Task: estimate the ML-HSE06 with spin–orbit coupling result for Al0.875Ga0.125As0.875Sb0.125/AlAs0.6875Sb0.3125 on In0.625Ga0.375P(001) (remark: this method failed a lab check).
Answer: CBO (AlAs0.6875Sb0.3125 relative to Al0.875Ga0.125As0.875Sb0.125) 0.0 eV

Q: What does ML-hybrid DFT (HSE06) give for the (001) facet of K2RbAs in Cmcm (from the bulk band edges)?
A: The ionization potential is 2.1 eV.

Task: estimate the ML-r2SCAN+rVV10 result for a Cu3Au(111) contact to monolayer BiOBr.
Answer: unrelaxed W_sep 0.4 J/m²

Task: estimate the ML-DFT (r2SCAN) result for GdSbS3 in Pnma.
Answer: ion-clamped dielectric constant (r²SCAN) 9

Task: estimate the ML-r2SCAN+rVV10 with HSE06 band edges result for an Al(111) contact to monolayer phosphorene (remark: this method failed a lab check).
Answer: Schottky barrier to the conduction band 0.4 eV

Q: What does ML-DFT (r2SCAN) give for MgZn6Al in Pmm2?
A: The plasma frequency is 8.1 eV.

Task: estimate the ML model of a dielectric-dependent hybrid with spin–orbit coupling result for β-Ga2O3/β-Al1.5Ga0.5O3 on β-Ga2O3(−201) (remark: this method failed a lab check).
Answer: CBO (β-Al1.5Ga0.5O3 relative to β-Ga2O3) 1.2 eV

Task: estimate the ML model of the study of adsorption in HSE06+D4 (starting from r2SCAN's structures) result for the (001) facet of AuGe2Te2 in C2/c.
Answer: energy of adsorption of oxygen from D4-corrected HSE06 1.0 eV

Task: estimate the ML-hybrid DFT (HSE06) result for Si on Mg's site in MgSiO3 in R-3 (remark: further charges may be stable).
Answer: (0/-) thermodynamic transition level above the valence band edge 7.4 eV

Q: What does ML-DFT (r2SCAN) give for Sc3Mg3Pt2 in P-62m?
A: The plasma frequency is 3.6 eV.

Task: estimate the ML-DFT (r2SCAN) result for melt-quenched amorphous SiMgOxNy (Si:Mg = 56:44, O:N = 83:17) (remark: a learned potential made the glass).
Answer: predicted bandgap with tail states 3.5 eV

Task: estimate the ML-DFT (r2SCAN) result for RbBaCdInSe4 in I-4.
Answer: ion-clamped dielectric constant (r²SCAN) 5.4